* Y2ThSi13O6 (R-3m): ML-DFT-r2SCAN elastic shear modulus 70 GPa
* Ba3Sb2Au4Zn2 (P-3m1): ML-DFT-r2SCAN elastic shear modulus 20.9 GPa